Provenance: each value below was estimated by a machine-learned model emulating the named method, and none was calculated or measured. Some random noise has been added.

Within the estimated HSE approximation, the pairing energy (neutral defects, isolated defects minus complex) for interstitial Hf paired with a substitutional Mg impurity at the Si site in hafnium(IV) silicate (HfSiO4) (I4_1/amd, No. 141) takes the value 10.3 eV.
For the pairing energy for neutral pair from neutral constituents (positive means attraction) for a complex of Mg on the Si site and Sb on the O site (Mg_Si–Sb_O) in alpha-quartz SiO2, the estimated HSE value is about 5.94 eV.
The pairing energy (positive = bound) for neutral defects for bromine at the nitrogen position paired with interstitial tantalum (Br_N–Ta_i) in zinc blende BN, according to estimated HSE, is 0.5 eV.
The estimated HSE binding energy (neutral pair from neutral constituents, positive means attraction) for the O_i-Cr_i associate in C-type Sc2O3 is 4.2 eV.
Turning to Li on Si's site next to vanadium on Si's site in 3C-SiC (F-43m), the estimated HSE association energy for neutral pair from neutral constituents (positive means attraction) amounts to about 2.5 eV.
With exchange and correlation described by estimated HSE, the pair binding energy for neutral defects (> 0 is attractive) for a strontium–boron defect pair (Sr<sub>Ga</sub>–B<sub>Ga</sub>) in GaAs is about 0.4 eV.
In the estimated HSE description of a complex of a zirconium-on-molybdenum substitution and a silicon-on-molybdenum substitution in molybdenite (molybdenum disulfide) (No. 194), the binding energy (positive if they attract) (between neutral defects) is about 0.22 eV.
Property: binding energy (positive if they attract) (between neutral defects); system: a Na–Mn defect pair (Naᵢ–Mnᵢ) in monoclinic zirconia (P2₁/c, monoclinic); estimated HSE value: about 1.22 eV.
Evaluating the complex binding energy (energy released on pairing) for neutral pair from neutral constituents for an aluminum–niobium defect pair (Al_{i}–Nb_{i}) in cubic GaAs with estimated HSE gives 1.1 eV.
The table lists the estimated HSE binding energy of the complex (neutral pair from neutral constituents, > 0 is attractive) for a Si_{N}-Hf_{i} pair in zinc-blende BN as 4.4 eV.
The pairing energy (neutral pair from neutral constituents, positive if bound) that estimated HSE assigns to the Sr-B pair (Sr_In–B_i) in bixbyite indium oxide is about 3.75 eV.
The estimated HSE data give the binding energy (separated minus paired, all defects neutral) for the first-neighbour pair formed by a single molybdenum adatom and substitutional aluminum on the Mo site in MoSe2 monolayer as about 2.7 eV.
Estimated binding energy (positive if they attract) (between neutral defects) for Ti in an interstitial position paired with a substitutional Nb impurity at the Ca site in fluorite CaF2 (estimated HSE): 0.9 eV.
Property: binding energy (positive if they attract) (between neutral defects); system: the Mn(i)–Zn(i) center in rutile titania; estimated HSE value: 0.2 eV.
Estimated HSE puts the E_b (neutral defects, positive means attraction) for the vacancy-Ru pair (V_Se–Ru_i) in 2H-tungsten diselenide at 2.81 eV.
